Estimates, from a fitted model

# ML-estimated volume per atom [Å³]; ML-estimated highest zone-centre phonon frequency [cm^-1]; ML-estimated Debye temperature [K]
AgScCl4 24 325 182
CuHfGeSeS3 21 380 256
Cu6Mn21Li13 14.7 377 350
Co2H6C6N9F 11.7 3515 337
V6Tl3TaO19 15.6 1007 282
Tc3Ga10Eu2 17.9 277 290
Rh2NaGe 14.6 323 345
Pd2B3 9.9 829 435
CeBr2O6F2 15.4 873 235
Zn4K5Ge5H4NO17 14.2 1600 343
As2CuHgO7 (P21/c) 13.0 966 297
Pt3V6Ca5O26 13.0 889 365
DyBSr3 39 302 157
InCa4Al3O10 12.6 826 545
Ho3Sc12In4N10 15.4 524 486
Hf3Si 19.6 345 270